Neither calculated nor measured, every value below is a machine-learned model's estimate of what the named method would find. Some random noise has been added.

The work of separation (relaxed separated slabs minus the joined interface, per unit area, with the impurity on its preferred side) that ML-predicted r2SCAN assigns to Ga(010) on WSi$_2$(101) with F impurities at 6.2e14 cm⁻² trapped beneath the film (remark: not checked against measurements) is 1.1 J/m².
Note on an interface holding 7.2e14 atoms/cm² of Mn between Pt(001) and WO$_3$(010) (remark: not checked against measurements): separation energy per unit area (after relaxation, impurity kept on the side that minimizes the energy) with ML-predicted r2SCAN is 1.4 J/m².
The table lists the ML-predicted r²SCAN+rVV10 relaxed work of adhesion for Sb(0001) deposited over Cl at a coverage of 1.75 ML on SrF$_2$(111) (remark: this method failed a lab check: a work of adhesion's change between two substrates) as 0.23 J/m².
For reference, the ML-predicted r2SCAN work of separation (relaxed separated slabs minus the joined interface, per unit area, with the impurity on its preferred side) for Sb(0001) on C-terminated W$_2$C(110) with 13.4 C atoms per square nanometre where the two meet (remark: not checked against measurements) is 0.2 J/m².
Using ML-predicted r²SCAN+rVV10, we find that the relaxed film-substrate work of separation for Cd(0001) on B-terminated AlB$_2$(0001) with 9.2 atoms of S per square nanometre trapped beneath the film (remark: this method has passed no lab check, and failed one on pairs that react) is 0.4 J/m².
Note on the Al(111)/β-silicon nitride-type Si$_3$N$_4$(10$\bar{1}$0) junction incorporating Zr at a coverage of 0.43 ML (remark: not checked against measurements): separation energy per unit area (after relaxation, impurity kept on the side that minimizes the energy) with ML-predicted r2SCAN is 3.1 J/m².
What does ML-predicted r2SCAN give for the work of separation (relaxed separated slabs minus the joined interface, per unit area, with the impurity on its preferred side) of a layer of Rh(111) on a substrate of Ti-terminated Ti$_3$SiC$_2$(0001) with an amount of N equivalent to 0.11 ML sandwiched between them (remark: not checked against measurements)? 4.80 J/m².
For W(110)/ZrC(110) with 4.8e14 Cr atoms per square centimetre between film and substrate (remark: not checked against measurements), ML-predicted r2SCAN gives the relaxed adhesion energy (work per area to split the interface, minimized over which surface keeps the impurity) as 4.33 J/m².
